Estimates, from a fitted model

# ML-estimated relative permittivity; ML-estimated atomic volume Ω [Å³ per atom]; ML-estimated Debye temperature [K]; ML-estimated melting temperature [K]
Ba₀.₉Sr₀.₁ZrSi₃O₉ = 8.2, 14.14, 518, 1900
Rb2Te(SeO3)2 = 8.8, 18.61, 219, 830
K₃ClO₃ = 6.1, 20.5, 250, 720
CaV₂Ni₃O₉ = 9.0, 11.14, 531, 1700
Pbcn HoTiBiO6 = 21.1, 12.66, 400, 1800
AuI₃ = 8.3, 37.5, 104, 500
Hf3TiO8 = 26.1, 11.31, 474, 2300
Zr₂.₈₆N₃.₅O₀.₅ = 34.0, 11.66, 567, 2600
Be₀.₂Mg₀.₈O = 9.8, 8.90, 928, 2500
MgSi₂O₅ = 8.1, 9.78, 791, 1600
Sm₃Zr₂Ta₃Sn₃O₂₂ = 23.5, 12.70, 450, 2100
Sr₂CuSi₂O₇ = 7.9, 13.82, 460, 1800
ZnAs₄O₁₁ (P1̄, no. 2) = 8.4, 12.40, 394, 1100
BaTeWO6 = 16.0, 15.47, 256, 1300
Ba₁.₉Sr₀.₀₂Nd₀.₀₄Ce₀.₀₄MgGe₂O₇ = 8.8, 16.17, 374, 1800
Nb₃CdPdO₆F₉ = 11.9, 13.87, 317, 990